Predictions of a model fitted to DFT for known or invented materials

Calculations on LaAlO3(11−20) with a Sc(0001) overlayer with ML-r2SCAN+rVV10 yield an equilibrium interfacial distance d0 of 1.38 Å. With ML-r2SCAN+rVV10, we obtain for Ta(110) on Re-ended ReB2(0001) (rhenium diboride structure) an equilibrium interfacial distance d0 of 2.30 Å. With ML-r2SCAN+rVV10, we obtain for LaGaO3(010) with an Os(0001) overlayer an equilibrium interfacial distance d0 of 1.97 Å. With ML-r2SCAN+rVV10, we obtain for TiSi(001) with a CuAu(101) overlayer an equilibrium interfacial distance d0 of 1.76 Å. Calculations on quartz-type GeO2(0001) with a Pt3Sn(111) overlayer with ML-r2SCAN+rVV10 yield an equilibrium interfacial distance d0 of 3.09 Å. Calculations on ZnF2(110) with a Tl(0001) overlayer with ML-r2SCAN+rVV10 yield an equilibrium interfacial distance d0 of 2.21 Å. Calculations on Ta2Si(101) with a Cd(0001) overlayer with ML-r2SCAN+rVV10 yield an equilibrium interfacial distance d0 of 2.15 Å. Calculations on Pd(001) on Al2SiO5(101) (andalusite structure) with ML-r2SCAN+rVV10 yield an equilibrium interfacial distance d0 of 1.58 Å. Calculations on LiTaO3(11−20) with a Pb(111) overlayer with ML-r2SCAN+rVV10 yield an equilibrium interfacial distance d0 of 2.55 Å. With ML-r2SCAN+rVV10, we obtain for VN(110) with a NiAl(110) overlayer an equilibrium interfacial distance d0 of 1.89 Å. With ML-r2SCAN+rVV10, we obtain for AlN(10−10) with an Au(111) overlayer an equilibrium interfacial distance d0 of 2.26 Å. Calculations on Ta3N5(011) with an Ir(001) overlayer with ML-r2SCAN+rVV10 yield an equilibrium interfacial distance d0 of 1.07 Å. Calculations on Ta2C(0001) with a Rh(111) overlayer with ML-r2SCAN+rVV10 yield an equilibrium interfacial distance d0 of 2.20 Å. With ML-r2SCAN+rVV10, we obtain for Re(0001) on BaO-ended BaZrO3(001) (cubic perovskite structure) an equilibrium interfacial distance d0 of 2.59 Å. Calculations on Al-terminated Ti3AlC2(0001) with a CuAu(101) overlayer with ML-r2SCAN+rVV10 yield an equilibrium interfacial distance d0 of 2.03 Å. With ML-r2SCAN+rVV10, we obtain for BeO(11−20) with a Pb(001) overlayer an equilibrium interfacial distance d0 of 3.24 Å.